Crystal & Space group & Case & Theory & Remark & Result \\
\hline
MgMoN$_{2}$(10$\bar{1}$2)/InP(100) interface, lattice match 2 & - & - & ML-r2SCAN+rVV10 with HSE06 band edges & - & VBO (MgMoN$_{2}$ − InP) 0.74 eV \\
VO$_{4}$YFH & P$\bar{1}$ & (011) face & ML-r2SCAN+U+rVV10 & - & surface energy γ 0.70 J/m^2 \\
SnAuCe & P6$_{3}$/mmc & - & ML-r2SCAN meta-GGA & - & plasma frequency 1.27 eV \\
amorphous Al$_{0.68}$Ba$_{0.22}$Lu$_{0.1}$O$_{1.39}$ & - & - & ML-r2SCAN meta-GGA & a learned potential made the glass & static relative permittivity ε$_{r}$ 10.2 \\
Pmmn Cu3Ge(001) on C2/c Bi2Se3O10(110) & - & - & ML-r2SCAN+rVV10 with HSE06 band edges & this method failed a lab check & Φ$_{Bn}$ 1.32 eV \\
Zr4BiN2 & Cmcm & - & ML-r2SCAN meta-GGA & - & shear modulus 67 GPa \\
Ni$_{2}$VSe$_{2}$ homobilayer & - & - & ML-r2SCAN+rVV10 & this method failed a lab check & interfacial work of separation 0.392 J/m^2 \\
AlTaHfSiON glass (18.3 at.% Al, 14.2 at.% Ta, 3.4 at.% Hf, 1.5 at.% Si, 42.6 at.% O and 20 at.% N) & - & - & ML-r2SCAN meta-GGA & a learned potential made the glass & static relative permittivity ε$_{r}$ 15.3 \\